Neural-network predictions (not first-principles results).

Compound; Space group; Case; Theory; Remark; Defect's formation energy in mid-gap, under the growth that favours it [eV]
CaGeO3; Pnma; interstitial hydrogen atom (H_i); an ML model of the study of a defect (r2SCAN, against HSE06's band edges); further charges may be stable; 0.5